Rough figures, taken from calculations and perturbed at random.

[approximate dielectric-dependent hybrid + SOC] The valence band offset Ev(KNbO₃) − Ev(LaAl₀.₅Sc₀.₅O₃) for the KNbO₃–LaAl₀.₅Sc₀.₅O₃ heterointerface, coherently strained to (001)-oriented SrTiO₃ is 0.02 eV.
The approximate HSE06 + SOC number for the valence band offset Ev(Si₀.₁₂₅Ge₀.₈₇₅) − Ev(Ge) of Si0.125Ge0.875/Ge on Ge(110) is -0.1 eV.
The approximate HSE06 + SOC result for the valence band offset Ev(In₀.₈₁₂₅Al₀.₁₈₇₅As) − Ev(In₀.₈₇₅Ga₀.₁₂₅As₀.₈₇₅P₀.₁₂₅) of the In₀.₈₁₂₅Al₀.₁₈₇₅As–In₀.₈₇₅Ga₀.₁₂₅As₀.₈₇₅P₀.₁₂₅ heterointerface, coherently strained to (001)-oriented InAs is 0.04 eV.
Checked the approximate HSE06 + SOC valence band offset Ev(AlAs₀.₅P₀.₅) − Ev(GaAs) for AlAs0.5P0.5/GaAs on GaAs(001) and got about -0.6 eV.
